Surrogate-model predictions

Crystal & Symmetry & Case & Method & Result \\
\hline
monoclinic HfO2 & - & arsenic replacing a hafnium atom paired with scandium in place of one hafnium atom & estimated HSE06 & binding energy (positive if they attract) (As_Hf(-3) + Sc_Hf(-1) → As_Hf–Sc_Hf(-4)) -0.44 eV \\
zinc-blende GaSb & F-43m & V_Ga-Ni_i complex & estimated HSE06 & binding energy (positive if they attract) (between neutral defects) 0.74 eV \\
wurtzite GaN & P63mc & substitutional As on the Ga site with a single K interstitial as its nearest neighbour & ML-predicted HSE06 & binding energy (positive if they attract) (between neutral defects) 0.42 eV \\
α-quartz SiO2 & - & vacant Si site paired with a K_i interstitial & ML-estimated HSE06 & neutral complex dissociation energy 6.55 eV \\
4H-SiC & - & F at a Si site paired with Si substituting for C & estimated HSE06 & binding energy (positive if they attract) (F_Si(0) + Si_C(0) → F_Si–Si_C(0)) 2.73 eV \\
zinc-blende SiGe & F-43m & one As atom in place of a host Si atom with one S atom in place of a host Ge atom as its nearest neighbour, an ordered alloy & surrogate HSE06 & complex binding energy, As_Si(+1) + S_Ge(0) → As_Si–S_Ge(+1) 1.09 eV \\
hexagonal La2O3 & - & extra Be atom between lattice sites as a nearest neighbour of substitutional Al on the La site & ML-predicted HSE06 & binding energy (positive if they attract) (Al_La(0) + Be_i(+2) → Al_La–Be_i(+2)) 0.79 eV \\
zinc-blende ZnSe & - & nearest-neighbor pair of a Si_Zn substitution and boron on the zinc site & surrogate HSE06 & complex binding energy for total charge +3 -0.45 eV \\
rock-salt MgO & - & Mn_Mg-Ti_Mg complex & surrogate HSE06 & defect-pair binding energy for Mn_Mg(-1) + Ti_Mg(0) → Mn_Mg–Ti_Mg(-1) 0.46 eV \\
monoclinic ZrO2 & P21/c & complex of a Cl_O substitution and a Mn_i interstitial & ML-HSE06 & complex binding energy for total charge 0 0.51 eV \\
zinc-blende GaAs & - & 1NN complex of the S-on-As substitution with an extra Mn atom between lattice sites & ML-HSE06 & binding energy of the neutral pair 0.3 eV \\
bulk 2H-MoS2 & - & interstitial Be atom adjacent to a vacancy left by a missing S atom & estimated HSE06 & binding energy for v_S(-1) + Be_i(+2) → v_S–Be_i(+1) 1.98 eV \\
diamond cubic Si & - & complex of one Co atom in an interstitial position and Co at an interstitial site at nearest-neighbour separation & ML-estimated HSE06 & binding energy, neutral complex from neutral partners 0.52 eV \\
zinc-blende CdTe & - & single Br atom replacing Te and substitutional Hf on the Cd site on neighbouring sites & ML-predicted HSE06 & stabilization energy of the pair in Br_Te(+1) + Hf_Cd(0) → Br_Te–Hf_Cd(+1) 0.37 eV \\
CuAu-type InGaAs2 & - & single Nb atom replacing Ga adjacent to interstitial Fe, an ordered alloy & ML-estimated HSE06 & binding energy (positive if they attract) (Fermi level at the valence band's top) -0.37 eV \\
bulk 2H-WSe2 & - & extra C atom between lattice sites next to Mo occupying one W site & ML-HSE06 & binding energy when E_F lies at mid-gap 0.09 eV \\
alpha-Al2O3 & - & single F interstitial adjacent to one In atom in place of a host Al atom & surrogate HSE06 & defect-pair binding energy for In_Al(0) + F_i(0) → In_Al–F_i(0) 0.29 eV \\
HfZrO4 & Pc & complex of an extra, interstitial iron atom and a nitrogen interstitial, an ordered alloy & surrogate HSE06 & binding energy for E_F pinned at mid-gap 0.76 eV \\
hexagonal BN & - & B_N substitutional defect as a nearest neighbour of the F_N substitutional defect & surrogate HSE06 & binding energy (positive if they attract) (B_N(-2) + F_N(0) → B_N–F_N(-2)) 1.47 eV \\
wurtzite BeO & - & Ga_O substitutional defect and P substituting for O side by side & estimated HSE06 & binding energy of the pair in charge state +1 3.03 eV \\
rutile SnO2 & - & Al_Sn-Zr_Sn pair & ML-predicted HSE06 & complex binding energy for total charge -1 0.07 eV \\
zinc-blende ZnS & - & nearest-neighbor pair of a Li_i interstitial and a C atom occupying a S site & ML-estimated HSE06 & energy released by the reaction C_S(-1) + Li_i(+1) → C_S–Li_i(0) 1.05 eV \\
wurtzite AlN & - & Fe on the Al sublattice directly beside O substituting for N & surrogate HSE06 & binding energy (positive if they attract) (between neutral defects) 3.11 eV \\
tetragonal SrTiO3 & - & Mg_Ti substitution paired with a Zr_Sr substitution & estimated HSE06 & complex binding energy, Mg_Ti(0) + Zr_Sr(+2) → Mg_Ti–Zr_Sr(+2) 0.26 eV \\
rutile GeO2 & - & Mn_i defect directly beside As occupying one Ge site & ML-HSE06 & binding energy at E_F = mid-gap -0.57 eV \\
diamond (C) & - & Ru atom occupying a C site beside B in place of one C atom & ML-estimated HSE06 & binding energy at E_F = the valence band's top 2.9 eV \\
HfSiO4 & I41/amd & single Zn atom replacing Si in the first coordination shell of the Mg-on-Si substitution & estimated HSE06 & fixed-charge binding energy (q = -1) 0.93 eV \\
ZnTe & F-43m & Al at a site normally held by Zn and Cl substituting for Te on neighbouring sites & estimated HSE06 & energy lowering upon pairing, Al_Zn(+1) + Cl_Te(+1) → Al_Zn–Cl_Te(+2) -0.15 eV \\
tetragonal SnO & - & single Mo atom replacing Sn and P substituting for O side by side & ML-estimated HSE06 & neutral binding energy 1.16 eV \\
diamond-cubic Ge & Fd-3m & Sn_Ge-Ni_i complex & surrogate HSE06 & E_B (neutral) -0.03 eV \\
bixbyite In2O3 & - & Ta_In substitutional defect immediately neighbouring the As_O substitutional defect & ML-estimated HSE06 & binding energy of the neutral pair 1.86 eV \\
wurtzite ZnO & - & sodium atom at an interstitial site beside lutetium on the zinc site & estimated HSE06 & charge-neutral pair binding energy -0.43 eV \\